Compound  Symmetry  Case  Theory  Remark  Result
(1 0 0) ordered Hg0.7Zn0.3 surface  #119  -  ML-DFT-LDA  -  electron work function 4.44 eV
trigonal Se(10-10)/corundum-type Mg4Nb2O9(0001) junction  -  -  ML-r²SCAN+rVV10 with HSE06 band edges  -  band offset VBM(Se) − VBM(Mg4Nb2O9) 1.08 eV
(0001) Ni2Ga2Ge surface  #164  -  an ML model of the study of adsorption in HSE06 (starting from r²SCAN's structures)  -  E_ads of H2O (HSE06) -0.37 eV
K2HfSe3  #12  -  ML-r²SCAN+rVV10  -  effective mass of holes 0.91 m_e
K4Ta2Si8O23  #2  -  ML-HSE  -  predicted bandgap energy 6.20 eV
Sc2Ag3B3Te8S19  #5  -  ML-r²SCAN+D4  -  bulk elastic modulus 22.0 GPa
LaNiGa  P21/c  -  ML-r²SCAN  -  bulk elastic modulus 73 GPa
rhombohedral NaYS2(10-11) contacted by fcc Co(100)  -  -  ML-r²SCAN+rVV10 with HSE06 band edges  this method failed a lab check  barrier height Φ_Bn 0.73 eV
K2Be7Si2N8  #15  Be vacancy defect  ML-r²SCAN with HSE06 band edges  further charges may be stable  acceptor level (0/1−) above E_v 0.96 eV
Tl2BaClF5  #107  -  ML-r²SCAN+rVV10  -  effective mass of holes 2.03 m_e
Ag2Ga3Si6  #10  -  ML-r²SCAN  -  shear modulus 41.2 GPa
lanthanum in aluminum at 750 K  -  -  ML-r²SCAN  -  ΔG_seg at grain boundaries -1.79 eV
CuZn(110) on Mo-terminated Mo3Si(001)  -  -  ML-r²SCAN+rVV10  this method failed a lab check  ideal work of separation 3.20 J/m²
monoclinic La2Si2O7(011)/cubic SiGe(110) junction  -  -  ML-r²SCAN+rVV10 with HSE06 band edges  -  band offset VBM(La2Si2O7) − VBM(SiGe) -2.80 eV
Mg2AgCd8  P4/mmm  -  ML-r²SCAN  -  formation enthalpy -0.04 eV per atom
L21 Co2FeAl(110)/L10 MnPt(001) stack  -  -  ML-r²SCAN+rVV10  this method failed a lab check  ideal work of separation 4.26 J/m²